Calculated results with some random noise added

Calculations on Co interstitial migration in HfZrO<sub>4</sub> (hafnium zirconate) (#7) (ordered ferroelectric, charge state 0, unpaired electrons: 1) with approximate r2SCAN yield an energy barrier for migration along [1 0 0] of 1.32 eV.
With approximate HSE06, we obtain for the Si<sub>In</sub>–P<sub>In</sub> complex in InP (indium monophosphide) a (+2/+1) thermodynamic transition level above the valence band edge of 1.07 eV.